# Predictions of a model fitted to DFT for known or invented materials (not first-principles results)

Crystal	Space group	System	Theory	Remark	EA [eV]
Zn5Te4S	P3m1	(11-20) surface, from the bulk band edges	ML-r²SCAN+rVV10	-	4.24
Ra2SeTe	R-3m	(0001) surface, from the bulk band edges	ML-HSE06	-	2.52
Pb2Ge3O8	C2/m	(021) surface, from the bulk band edges	ML-HSE06	-	3.19
yavapaiite-type SrGe(PO4)2	C2/m	(001) surface, from the bulk band edges	ML-r2SCAN	-	-0.70
SnO2	Fd-3m	(111) surface, from the bulk band edges	ML-r2SCAN	-	5.91
AlBr3	C2/m	(010) surface, from the bulk band edges	ML-HSE06	-	3.56
Mg2AlSbN4	Pmn21	(010) surface, from the bulk band edges	ML-r2SCAN	-	2.69
GaSbO4	C2/m	(001) surface, from the bulk band edges	ML-r2SCAN	-	5.83
Tm2SiO5	P-1	(001) surface, from the bulk band edges	ML-r2SCAN	4f levels left out	0.74
AgMg2AlSe4	I-42m	(110) surface, from the bulk band edges	ML-HSE06	-	3.63
SnTiO4	I41/a	(112) surface, from the bulk band edges	ML-HSE06	-	4.37
Li2Ga2TeS3	C2	(001) surface, from the bulk band edges	ML-r2SCAN	-	3.06
Hf3Ni4Bi4	I-42m	(101) surface, from the bulk band edges	ML-HSE06	-	3.80
Bi2Te3	Pnma	(121) surface, from the bulk band edges	ML-r²SCAN+rVV10	-	4.41
MgTiN2	I-42d	(110) surface, from the bulk band edges	ML-r2SCAN	-	2.39
Cs2CuBr3	Pnma	(013) surface, from the bulk band edges	ML-HSE06	-	1.38